At the ML-r2SCAN with HSE06's shift level, SrHfO<sub>x</sub> glass (Sr:Hf = 72:28) (remark: a learned potential made the glass; this method failed a lab check) shows an estimated Tauc gap of 4.61 eV.
According to ML-r2SCAN with HSE06's shift, amorphous B37Ge30Hf23Si10 oxide (remark: a learned potential made the glass; this method failed a lab check) has an estimated Tauc gap of 5.69 eV.
According to ML-r2SCAN with HSE06's shift, amorphous Cu68Si32 oxide (remark: a learned potential made the glass; this method failed a lab check) has an estimated Tauc gap of 3.76 eV.
According to ML-r2SCAN with HSE06's shift, silicon hafnium oxide glass (Hf/(Si+Hf) = 0.4) (remark: a learned potential made the glass; this method failed a lab check) has an estimated Tauc gap of 6.13 eV.
At the ML-r2SCAN with HSE06's shift level, amorphous Si52B48 oxynitride with 48% N (remark: a learned potential made the glass; this method failed a lab check) shows an estimated Tauc gap of 5.01 eV.
At the ML-r2SCAN with HSE06's shift level, amorphous Pb53Ba41Bi6 oxide (remark: a learned potential made the glass; this method failed a lab check) shows an estimated Tauc gap of 2.50 eV.
According to ML-r2SCAN with HSE06's shift, amorphous Si59Ta23B18 oxide (remark: a learned potential made the glass; this method failed a lab check) has an estimated Tauc gap of 5.42 eV.
According to ML-r2SCAN with HSE06's shift, MgBTaO<sub>x</sub> glass (Mg:B:Ta = 47:40:13) (remark: a learned potential made the glass; this method failed a lab check) has an estimated Tauc gap of 5.48 eV.
According to ML-r2SCAN with HSE06's shift, amorphous Co93Nb7 oxide (remark: a learned potential made the glass; this method failed a lab check) has an estimated Tauc gap of 3.70 eV.
At the ML-r2SCAN with HSE06's shift level, AlSiNbO<sub>x</sub> glass (Al:Si:Nb = 71:25:4) (remark: a learned potential made the glass; this method failed a lab check) shows an estimated Tauc gap of 4.81 eV.
At the ML-r2SCAN with HSE06's shift level, lanthanum aluminum bismuth scandium oxide glass (Al/(La+Al+Bi+Sc) = 0.35, Bi/(La+Al+Bi+Sc) = 0.19, Sc/(La+Al+Bi+Sc) = 0.03) (remark: a learned potential made the glass; this method failed a lab check) shows an estimated Tauc gap of 3.94 eV.
According to ML-r2SCAN with HSE06's shift, Hf-doped ZrO<sub>2</sub> glass (14 cation % Hf) (remark: a learned potential made the glass; this method failed a lab check) has an estimated Tauc gap of 5.08 eV.
At the ML-r2SCAN with HSE06's shift level, Si-Al-O-N glass (cation ratio Si:Al = 82:18, N/(N+O) = 0.05) (remark: a learned potential made the glass; this method failed a lab check) shows an estimated Tauc gap of 6.67 eV.
At the ML-r2SCAN with HSE06's shift level, amorphous Al28Se72 (remark: a learned potential made the glass; this method failed a lab check) shows an estimated Tauc gap of 1.87 eV.
At the ML-r2SCAN with HSE06's shift level, BTiHfO<sub>x</sub> glass (B:Ti:Hf = 80:14:6) (remark: a learned potential made the glass; this method failed a lab check) shows an estimated Tauc gap of 4.82 eV.
At the ML-r2SCAN with HSE06's shift level, La–Ge–S glass (25 at.% La, 48 at.% Ge and 27 at.% S) (remark: a learned potential made the glass; this method failed a lab check) shows an estimated Tauc gap of 1.37 eV.
At the ML-r2SCAN with HSE06's shift level, Sb–B–Se glass (28 at.% Sb, 26 at.% B and 46 at.% Se) (remark: a learned potential made the glass; this method failed a lab check) shows an estimated Tauc gap of 1.21 eV.
At the ML-r2SCAN with HSE06's shift level, Si–Te–Se glass (33 at.% Si, 44 at.% Te and 23 at.% Se) (remark: a learned potential made the glass; this method failed a lab check) shows an estimated Tauc gap of 1.45 eV.
At the ML-r2SCAN with HSE06's shift level, SiAlBO<sub>x</sub> glass (Si:Al:B = 43:32:25) (remark: a learned potential made the glass; this method failed a lab check) shows an estimated Tauc gap of 6.89 eV.
According to ML-r2SCAN with HSE06's shift, amorphous Sc38Hf32Zn30 oxide (remark: a learned potential made the glass; this method failed a lab check) has an estimated Tauc gap of 4.98 eV.
According to ML-r2SCAN with HSE06's shift, Ge–As–Se glass (24 at.% Ge, 44 at.% As and 32 at.% Se) (remark: a learned potential made the glass; this method failed a lab check) has an estimated Tauc gap of 1.02 eV.
According to ML-r2SCAN with HSE06's shift, B-Si-O-N glass (cation ratio B:Si = 54:46, N/(N+O) = 0.44) (remark: a learned potential made the glass; this method failed a lab check) has an estimated Tauc gap of 5.06 eV.
According to ML-r2SCAN with HSE06's shift, Si-W-B-O-N glass (cation ratio Si:W:B = 53:41:6, N/(N+O) = 0.32) (remark: a learned potential made the glass; this method failed a lab check) has an estimated Tauc gap of 3.51 eV.
At the ML-r2SCAN with HSE06's shift level, Si-Al-Zr-Y-O-N glass (cation ratio Si:Al:Zr:Y = 81:8:6:5, N/(N+O) = 0.38) (remark: a learned potential made the glass; this method failed a lab check) shows an estimated Tauc gap of 4.22 eV.